# Machine-learning estimates for possibly hypothetical materials (not calculations)

When the neutral Cu vacancy in In3Cu2Ag4 (R-3m) (Cu-rich) is calculated with ML-r2SCAN meta-GGA, the formation energy is 0.13 eV.